Machine-learning estimates for possibly hypothetical materials:

At the ML-r²SCAN level, the largely disordered Al₃Ru/amorphous HfO₂ interface, with 4.5 interfacial O atoms per nm² (remark: a learned potential made the glass; this method failed a lab check) shows an EWF of 3.61 eV. According to ML-r2SCAN+rVV10, hexagonal CdS(11-20) grown on orthorhombic CaPtO₃(010) (remark: this method failed a lab check) has a work of separation (WoS) of 1.14 J/m^2. According to ML-r2SCAN+rVV10, BaAgLiGeSe₄ (Cmm2) has a bulk modulus B_0 of 38.7 GPa. At the ML-r2SCAN+rVV10 level, Mg6Sr2Pd (Fm-3m) shows an estimated bandgap energy of 0.00 eV.